Machine-learning estimates, not calculations

crystal & case & method & remark & transition level above valence band (-1/-2) [eV] \\
\hline
4H-SiC & Pd-on-Si substitution in the first coordination shell of an extra O atom between lattice sites & ML-HSE06 & shallow levels aren't counted & 2.38 \\